Approximate values from a learned model for materials that may not exist:

1. CaSc4Pt5 (space group P4/mmm): ML-r²SCAN N(EF) with SOC 0.469 per eV per atom
2. Cu₂Y (space group #227): ML-r²SCAN spontaneous magnetization 0.034 T
3. FrLiTe₂Zn (space group #2): ML-r2SCAN+rVV10 hole effective mass along c 1.58 mₑ
4. MoSSe₃W (space group #156): ML-r²SCAN predicted smallest direct gap 0.86 eV
5. Ca₃GeTe₄ (space group #65): ML-HSE mass density 4.62 g cm⁻³
6. PRh₅ (space group #65): ML-r²SCAN average speed of sound 3.44 km/s
7. SrTi (space group #51): ML-r²SCAN stiffness matrix element C44 13.2 GPa
8. Ag₂AsKSe₄ (space group #62): ML-DD-r2SCANH with spin-orbit coupling excess of the smallest direct bandgap over the fundamental bandgap at the DD-r2SCANH level 0.028 eV
9. Fe₃GaSi₂ (space group #191): ML-GGA-PBEsol magnetic energy difference ΔE = E_other − EFM (lowest-energy other order) -17 meV per magnetic atom
10. GeLaPt₆ (space group #123): ML-r²SCAN (remark: probably metallic, and in good metals electrons carry most of the heat) glass limit of κ_lat 0.595 W m-1 K-1
11. Al₆Mg₂RhZn₆ (space group #156): ML-r²SCAN electronic density of states at the Fermi level N(EF) 0.269 per eV per atom
12. Ir2WIn (space group P4/mmm): ML-r²SCAN reflectance at the dip 50.5 %